A fitted model's guesses for possibly hypothetical materials (not calculations).

ML-r²SCAN run on Al3O20Sb5Sc2 (P-1) finished: E_form = -2.39 eV atom⁻¹
ML-r²SCAN run on ZrNi2Ga on AlGaAs2(001) finished: interfacial energy = 0.45 J m-2
ML-r²SCAN+rVV10 run on D8m W5Si3(110)/IrN(100) [Fm-3m] stack (remark: this method failed a lab check) finished: work of separation = 4.37 J m-2
ML-r²SCAN run on ScNi5Al2 intermetallic (I4/mmm) finished: estimated bandgap energy = 0.00 eV
ML-r²SCAN run on glassy Y0.82Ta0.18O1.68 (remark: a learned potential made the glass) finished: formation energy per atom = -3.44 eV atom⁻¹
ML-r²SCAN run on AgLiO2S2Y2 (P21) finished: m_h* = 1.08 m_e
ML-r²SCAN+U run on Cu5FeLi2Mo6Na6O28 (Cm) finished: estimated bandgap energy = 1.25 eV
ML-HSE run on potassium aluminum titanium oxide (KAlTiO4) (Pnma) finished: estimated bandgap energy = 5.54 eV